Values estimated by a neural network.

We ran ML-r²SCAN on Al2Sc5As in No. 140 and found that its cohesive energy Ec including the spin-orbit interaction is 4.4 eV atom⁻¹. We ran ML-r²SCAN on GaAuScSr in No. 216 and found that its cohesive energy Ec including the spin-orbit interaction is 3.6 eV atom⁻¹. When GaCdPtMg in No. 164 is calculated with ML-r²SCAN, the cohesive energy Ec including the spin-orbit interaction is 3.2 eV atom⁻¹. We ran ML-r²SCAN on Hf2SiNi2PbO9 in No. 6 and found that its cohesive energy Ec including the spin-orbit interaction is 6.0 eV atom⁻¹.